Estimated by a model fitted to DFT

Formula & Theory & Remark & W$_{sep}$ [J m-2] \\
\hline
Pd$_{2}$Si (0001) [P$\bar{6}$2m] on a SrCl$_{2}$ (111) [Fm$\bar{3}$m] substrate & estimated r2SCAN+rVV10 & this method failed a lab check: work of separation & 0.48 \\